Machine-learning estimates, not calculations

With surrogate r2SCAN+rVV10, we obtain for a film of WSi2(101) (I4/mmm) on SrZrO3(100) (Pm-3m) (remark: this method failed a lab check: work of separation) an ideal work of separation (W_sep) of 1.85 J m⁻².
With surrogate r2SCAN+rVV10, we obtain for Cu(111) on MgF2(101) (rutile structure) (remark: this method failed a lab check: a work of adhesion's change between two substrates) a separation work of 0.48 J m⁻².
Calculations on a film of Ag(100) (Fm-3m) on Mo2N(100) (I41/amd) with surrogate r2SCAN+rVV10 yield an ideal work of separation (W_sep) of 2.64 J m⁻².
Calculations on a film of Fe(110) (Im-3m) on Si(110) (Fd-3m) with surrogate r2SCAN+rVV10 (remark: this method failed a lab check: work of separation) yield an ideal work of separation (W_sep) of 3.74 J m⁻².
With surrogate r2SCAN+rVV10, we obtain for a film of MoP(0001) (P-6m2) on ZnPdF6(0001) (R-3) (remark: this method failed a lab check: work of separation) an ideal work of separation (W_sep) of 4.9 J m⁻².
Calculations on a film of Pd13Te3(100) (Fd-3m) on Co(100) (Fm-3m) with surrogate r2SCAN+rVV10 yield an ideal work of separation (W_sep) of 3.14 J m⁻².
Calculations on a film of Nb3Te(110) (Pm-3n) on NdN(100) (Fm-3m) with surrogate r2SCAN+rVV10 (remark: this method failed a lab check: work of separation) yield an ideal work of separation (W_sep) of 2.49 J m⁻².
Calculations on a film of InSb(100) (F-43m) on SrMg2Bi2(10-11) (P-3m1) with surrogate r2SCAN+rVV10 yield an ideal work of separation (W_sep) of 0.6 J m⁻².
With surrogate r2SCAN+rVV10, we obtain for the Ti(0001)/Sn-terminated CaSnO3(010) interface (remark: this method failed a lab check: a work of adhesion's change between two substrates) a separation work of 5.39 J m⁻².
Calculations on the Cr(110)/O-terminated PtCoO2(0001) interface with surrogate r2SCAN+rVV10 (remark: this method has passed no lab check, and failed one on pairs that react) yield a separation work of 4.62 J m⁻².
Calculations on I4/mcm Mo5Si3(100) on I4/mmm In(001) with surrogate r2SCAN+rVV10 yield an ideal work of separation (W_sep) of 2.48 J m⁻².
With surrogate r2SCAN+rVV10, we obtain for a film of Cu2SnTe3(010) (Imm2) on GaF3(10-14) (R-3c) (remark: this method failed a lab check: work of separation) an ideal work of separation (W_sep) of 0.48 J m⁻².
With surrogate r2SCAN+rVV10, we obtain for a film of Zn(0001) (P63/mmc) on CaAg(001) (Cmcm) an ideal work of separation (W_sep) of 1.62 J m⁻².
With surrogate r2SCAN+rVV10, we obtain for Fm-3m LaTe(100) on Pnma YF3(010) (remark: this method failed a lab check: work of separation) an ideal work of separation (W_sep) of 0.4 J m⁻².
Calculations on Pm-3m TiRu(111) on P-6m2 GaSe(0001) with surrogate r2SCAN+rVV10 (remark: this method failed a lab check: work of separation) yield an ideal work of separation (W_sep) of 1.53 J m⁻².
With surrogate r2SCAN+rVV10, we obtain for a film of Zr3AlN(001) (Cmcm) on Ta3N5(001) (Cmcm) (remark: this method failed a lab check: work of separation) an ideal work of separation (W_sep) of 3.31 J m⁻².